ML estimates for possibly hypothetical materials (not first-principles results)

Within ML-r2SCAN+rVV10 with HSE06 band edges, InN(0001)A contacted by CaAg(111) (remark: this method failed a lab check) is found to have a φ$_{Bp}$ of 1.34 eV.
Within ML-r2SCAN+rVV10 with HSE06 band edges, InS(010) contacted by Pt$_{2}$Si(112) (remark: this method failed a lab check) is found to have a φ$_{Bp}$ of 0.94 eV.